| crystal | space group | functional | result |
|---|---|---|---|
| Ga solute in Cu at 650 K | - | ML-r²SCAN | Gibbs energy of GB segregation -0.23 eV |
| KRbGeO2S | C2/m, #12 | ML-r²SCAN | electron effective mass m* 0.44 m_e |